Surrogate-model predictions

{"formula": "4H-SiC", "sg": "P63mc", "case": "N–Na defect pair (N_i–Na_i)", "xc": "ML-predicted hybrid DFT (HSE06)", "pairing energy for EF at midgap (positive = bound) [eV]": 0.88}